Surrogate-model predictions for real and hypothetical materials (not first-principles results)

Calculations on BiNb7O19 [P-6c2] with ML-r2SCANh yield an estimated bandgap energy of 3.77 eV.
With ML-r2SCAN meta-GGA, we obtain for Sc3CaSe [Pm-3m] an estimated bandgap energy of 0.00 eV.
With ML-r2SCAN+U+rVV10, we obtain for CeUBr2Cl4 [Pm] an estimated bandgap energy of 1.19 eV.
Calculations on Ca2MgAl2GeSi2 [P3m1] with ML-r2SCAN meta-GGA yield an estimated bandgap energy of 0.00 eV.
Calculations on LaY2Co4Ga2 [C2/m] with ML-r2SCAN meta-GGA yield an estimated bandgap energy of 0.00 eV.
Calculations on Si3Sn3Mo3Ru3Rh5 [C2/m] with ML-r2SCAN meta-GGA yield an estimated bandgap energy of 0.00 eV.
With ML-r2SCAN meta-GGA, we obtain for Cs2Ag4S3 [C2/m] an estimated bandgap energy of 0.52 eV.
With ML-r2SCAN+U, we obtain for Li4Co3Ti3O7(TeO6)(TeO3) [Cm] an estimated bandgap energy of 2.01 eV.
Calculations on Fe4Te5O12Cl4 [P4/n] with ML-r2SCAN+U yield an estimated bandgap energy of 2.47 eV.
Calculations on KPuVBr6 [P-31c] with ML-r2SCAN+U yield an estimated bandgap energy of 1.38 eV.
Calculations on HfTi2C2 [C2/c] with ML-r2SCAN meta-GGA yield an estimated bandgap energy of 0.00 eV.
Calculations on Li3Y2Zn3B3AsN9 [P2_1/c] with ML-r2SCANh yield an estimated bandgap energy of 3.07 eV.
With ML-r2SCAN meta-GGA, we obtain for YBaAgAu [F-43m] an estimated bandgap energy of 0.00 eV.
With ML-r2SCAN+rVV10, we obtain for Ge9Se7 [P1] an estimated bandgap energy of 0.48 eV.
With ML-r2SCAN meta-GGA, we obtain for Rh8Pt2Sn [C2/m] an estimated bandgap energy of 0.00 eV.
With ML-r2SCAN meta-GGA, we obtain for Y5Sc4GaGe3 [Cm] an estimated bandgap energy of 0.00 eV.
Calculations on La21Ta2Pd11Pt22 [P6/mmm] with ML-r2SCAN meta-GGA yield an estimated bandgap energy of 0.00 eV.
With ML-r2SCAN+rVV10, we obtain for YAgGe [P6_3mc] an estimated bandgap energy of 0.00 eV.
Calculations on Bi5Ti [C2/m] with ML-r2SCAN meta-GGA yield an estimated bandgap energy of 0.00 eV.
Calculations on CuInAlTe4 [P4/nmm] with ML-r2SCAN+rVV10 yield an estimated bandgap energy of 0.00 eV.
Calculations on PrCeCuSe2S [P2_1/c] with ML-r2SCAN+rVV10 (remark: 4f levels left out) yield an estimated bandgap energy of 0.25 eV.
Calculations on Cs18Te21As10 [Cmce] with ML-r2SCAN+rVV10 yield an estimated bandgap energy of 0.98 eV.
Calculations on La5Y5Cu2 [P1] with ML-r2SCAN meta-GGA yield an estimated bandgap energy of 0.00 eV.
Calculations on Cs2Na2PuNpCl10 [Pnma] with ML-r2SCAN+rVV10 yield an estimated bandgap energy of 1.10 eV.